1. monoclinic Ba2PtAuZn (space group No. 11): ML-r²SCAN plasma frequency 2.64 eV